ML-r2SCAN with HSE06's shift gives amorphous Si88H12 oxide (remark: a learned potential made the glass; this method failed a lab check) a predicted Tauc band gap of 7.95 eV.
ML-r2SCAN with HSE06's shift gives amorphous Al44Zn37P11Si8 oxide (remark: a learned potential made the glass; this method failed a lab check) a predicted Tauc band gap of 4.33 eV.
ML-r2SCAN with HSE06's shift predicts that amorphous Al84Y9Hf7 oxynitride with 50% N (remark: a learned potential made the glass; this method failed a lab check) has a predicted Tauc band gap of 4.16 eV.
ML-r2SCAN with HSE06's shift gives amorphous Hf47C34Si19 oxide (remark: a learned potential made the glass; this method failed a lab check) a predicted Tauc band gap of 5.70 eV.
ML-r2SCAN with HSE06's shift gives amorphous LaAlOx (La:Al = 53:47) (remark: a learned potential made the glass; this method failed a lab check) a predicted Tauc band gap of 5.58 eV.
ML-r2SCAN with HSE06's shift predicts that amorphous Al66Hf15Si12La7 oxynitride with 17% N (remark: a learned potential made the glass; this method failed a lab check) has a predicted Tauc band gap of 5.04 eV.
ML-r2SCAN with HSE06's shift gives amorphous Ga0.65Ti0.35Ox (remark: a learned potential made the glass; this method failed a lab check) a predicted Tauc band gap of 4.27 eV.
ML-r2SCAN with HSE06's shift predicts that amorphous lanthanum yttrium aluminum oxynitride (La0.54Y0.24Al0.22O0.913N0.391) (remark: a learned potential made the glass; this method failed a lab check) has a predicted Tauc band gap of 3.28 eV.
ML-r2SCAN with HSE06's shift gives amorphous Se0.68As0.26Ge0.06 (remark: a learned potential made the glass; this method failed a lab check) a predicted Tauc band gap of 1.64 eV.
ML-r2SCAN with HSE06's shift predicts that amorphous silicon calcium aluminum boron oxynitride (Si0.78Ca0.12Al0.06B0.04O1.286N0.363) (remark: a learned potential made the glass; this method failed a lab check) has a predicted Tauc band gap of 5.75 eV.
ML-r2SCAN with HSE06's shift gives amorphous HfTeOx (Hf:Te = 55:45) (remark: a learned potential made the glass; this method failed a lab check) a predicted Tauc band gap of 3.93 eV.
ML-r2SCAN with HSE06's shift predicts that amorphous S0.84In0.16 (remark: a learned potential made the glass; this method failed a lab check) has a predicted Tauc band gap of 1.96 eV.
ML-r2SCAN with HSE06's shift predicts that amorphous Fe69Si25Zr6 oxynitride with 20% N (remark: a learned potential made the glass; this method failed a lab check) has a predicted Tauc band gap of 3.70 eV.
ML-r2SCAN with HSE06's shift gives amorphous In0.93Ta0.07Ox (remark: a learned potential made the glass; this method failed a lab check) a predicted Tauc band gap of 2.34 eV.
ML-r2SCAN with HSE06's shift predicts that amorphous Y0.54Ta0.34Bi0.12Ox (remark: a learned potential made the glass; this method failed a lab check) has a predicted Tauc band gap of 4.48 eV.
ML-r2SCAN with HSE06's shift predicts that amorphous Hf66Zn34 oxide (remark: a learned potential made the glass; this method failed a lab check) has a predicted Tauc band gap of 4.93 eV.
ML-r2SCAN with HSE06's shift gives amorphous Al74Co20Mo6 oxide (remark: a learned potential made the glass; this method failed a lab check) a predicted Tauc band gap of 4.00 eV.
ML-r2SCAN with HSE06's shift predicts that amorphous silicon zirconium strontium oxynitride (Si0.58Zr0.22Sr0.2O0.72N0.72) (remark: a learned potential made the glass; this method failed a lab check) has a predicted Tauc band gap of 3.74 eV.
ML-r2SCAN with HSE06's shift gives amorphous HfGeOx (Hf:Ge = 71:29) (remark: a learned potential made the glass; this method failed a lab check) a predicted Tauc band gap of 5.26 eV.
ML-r2SCAN with HSE06's shift predicts that amorphous Al0.81La0.12Hf0.07Ox (remark: a learned potential made the glass; this method failed a lab check) has a predicted Tauc band gap of 6.21 eV.
ML-r2SCAN with HSE06's shift gives amorphous Y61Hf39 oxynitride with 65% N (remark: a learned potential made the glass; this method failed a lab check) a predicted Tauc band gap of 2.96 eV.
ML-r2SCAN with HSE06's shift predicts that amorphous Si0.55Al0.36Ta0.09Ox (remark: a learned potential made the glass; this method failed a lab check) has a predicted Tauc band gap of 5.64 eV.
ML-r2SCAN with HSE06's shift predicts that amorphous Cr67Si22Zr11 oxide (remark: a learned potential made the glass; this method failed a lab check) has a predicted Tauc band gap of 3.89 eV.
ML-r2SCAN with HSE06's shift gives amorphous Si0.77La0.23Ox (remark: a learned potential made the glass; this method failed a lab check) a predicted Tauc band gap of 6.56 eV.